At the ML-r2SCAN level, a (010)-oriented surface of monoclinic TaMo4 intermetallic (C2/m) shows an E_vac − E_F of 4.57 eV.
According to ML-r2SCAN, a (112)-oriented surface of tetragonal HfPt5Cu intermetallic (P4/mmm) has an E_vac − E_F of 5.15 eV.
At the ML-r²SCAN+rVV10 level, a (10-11)-oriented surface of rhombohedral Pb3Ir2As3 (lead iridium arsenide) (R-3) shows an E_vac − E_F of 4.28 eV.
At the ML-r2SCAN level, an orthorhombic O2W(010) slab (Cmme) shows an E_vac − E_F of 5.16 eV.
According to ML-r2SCAN, a (131)-oriented surface of orthorhombic Zn3W intermetallic (Cmcm) has an E_vac − E_F of 4.55 eV.
According to ML-r2SCAN, the (10-11) surface of ScCrB3 (P63/mmc) has an E_vac − E_F of 3.82 eV.
At the ML-r2SCAN level, a (110)-oriented surface of tetragonal Ni3Zn intermetallic (I4/mmm) shows an E_vac − E_F of 4.42 eV.
According to ML-r2SCAN, a (110)-oriented surface of orthorhombic Sr3O2 (strontium oxide) (Cmmm) has an E_vac − E_F of 2.76 eV.
At the ML-r2SCAN level, a (100)-oriented surface of monoclinic CrFe3Si4 (chromium iron silicide) (P21) shows an E_vac − E_F of 4.45 eV.
According to ML-r2SCAN, a (100)-oriented surface of orthorhombic Rh6IrGa intermetallic (Amm2) has an E_vac − E_F of 4.91 eV.
At the ML-r²SCAN+rVV10 level, a (111)-oriented surface of tetragonal Sc5GaGe2 (scandium gallium germanide) (I4/mcm) shows an E_vac − E_F of 3.55 eV.
According to ML-r2SCAN, a (013)-oriented surface of orthorhombic MnPdAu intermetallic (Pnma) has an E_vac − E_F of 4.62 eV.